Cd2SrAs6O18 in R-3m, No. 166 | ML-r2SCAN+rVV10 | electron band mass 0.3 m₀
Sc5AgS8 in F-43m, No. 216 | ML-r2SCAN meta-GGA | electron band mass 0.9 m₀
Sn3Zr2O10 in Cmm2, No. 35 | ML-r2SCAN meta-GGA | electron band mass 0.4 m₀
C8H12ClNO6 in P-1, No. 2 | ML-r2SCAN+rVV10 | electron band mass 7 m₀